Estimates, from a fitted model

For each compound: ML-estimated thermal conductivity k [W/(cm K)]; ML-estimated highest phonon frequency [cm-1]; ML-estimated Debye characteristic temperature [kelvins]
Rb4SnBr6 | 0.0039, 140, 124
AgHg2InTe4 (space group I-42m, no. 121) | 0.011, 170, 146
Ge0.88Sn0.12O2 | 0.18, 910, 583
YAgSe2 | 0.010, 200, 215
AlFSe3 (space group C2/m, no. 12) | 0.016, 520, 209
AgAsSe3 | 0.0059, 260, 164
SrH4MoO6 | 0.016, 2500, 327
Co2PdO4 | 0.10, 670, 427